Estimated by a model fitted to DFT

[estimated HSE06] α-Al2O3, Be_Al-Ni_Al pair (remark: shallow levels aren't counted): ε(0/-1) above the valence band maximum = 1.72 eV
[ML-HSE06] baddeleyite-type HfO2, one N atom in an interstitial position as a nearest neighbour of the Sc-on-Hf substitution: binding energy with the Fermi level at the conduction band's bottom = -0.44 eV